Calculated results with some random noise added

Ge-I, pair made of phosphorus at a substitutional site and the oxygen interstitial (P_Ge–Oᵢ) / approximate HSE / E_bind for E_F at the CBM (energy cost of separating the pair): 0.77 eV
anatase (TiO₂), pair made of a niobium dopant on a titanium site and a titanium vacancy defect (NbTi–VTi) / approximate HSE (remark: the host may rearrange around Nb_Ti–v_Ti(0); the host may rearrange around v_Ti(0)) / E_bind for neutral pair from neutral constituents (energy cost of separating the pair): 1.59 eV
α-Al₂O₃ in R3̄c, pair made of a calcium dopant on an aluminum site and a lanthanum dopant on an aluminum site (CaAl–LaAl) / approximate HSE / E_bind for Ca_Al (q = 0) + La_Al (q = 0) ⇌ (Ca_Al-La_Al) (q = 0) (energy cost of separating the pair): 0.79 eV
bixbyite In₂O₃ in Ia3̄, pair made of a zinc dopant on an indium site and the hydrogen interstitial (Zn_In–Hᵢ) / approximate HSE / E_bind for E_F at midgap (energy cost of separating the pair): 0.87 eV